These calculated values have been blurred a little, so none is exact.

Turning to WSTe on MoTeS (remark: unreliable, as it has next to no gap), the approximate r²SCAN+rVV10 with HSE06 band edges conduction band discontinuity ΔE_c (positive if higher in the top layer) amounts to 1.1 eV.
The approximate r²SCAN+rVV10 with HSE06 band edges functional places the conduction band discontinuity ΔE_c (positive if higher in the top layer) for a vertical GeSe/GeH heterostructure of monolayers at about -0.1 eV.
Our approximate r²SCAN+rVV10 with HSE06 band edges estimate of the conduction band discontinuity ΔE_c (positive if higher in the top layer) for a vertical BiTeCl/MoTe2 heterostructure of monolayers (remark: unreliable, as it has next to no gap) is -2.06 eV.
Next is a vertical MoTeS/WTeS heterostructure of monolayers, where approximate r²SCAN+rVV10 with HSE06 band edges puts the conduction band discontinuity ΔE_c (positive if higher in the top layer) at about -0.5 eV.
Q: What is the approximate r²SCAN+rVV10 with HSE06 band edges conduction band discontinuity ΔE_c (positive if higher in the top layer) for a vertical WSeS/phosphorene heterostructure of monolayers? A: about -0.03 eV.
If you need the conduction band discontinuity ΔE_c (positive if higher in the top layer) for a vertical PtTe2/PtS2 heterostructure of monolayers, approximate r²SCAN+rVV10 with HSE06 band edges gives 0.5 eV.
For a vertical PbO/YOBr heterostructure of monolayers, the conduction band discontinuity ΔE_c (positive if higher in the top layer) at the approximate r²SCAN+rVV10 with HSE06 band edges level of theory is 0.4 eV.
The approximate r²SCAN+rVV10 with HSE06 band edges data give the conduction band discontinuity ΔE_c (positive if higher in the top layer) for a vertical SnSb2Te4/In2Se3-oct heterostructure of monolayers (remark: unreliable, as it has next to no gap) as 0.61 eV.
The conduction band discontinuity ΔE_c (positive if higher in the top layer) for ZrNI on BiBrTe, according to approximate r²SCAN+rVV10 with HSE06 band edges, is -0.27 eV.
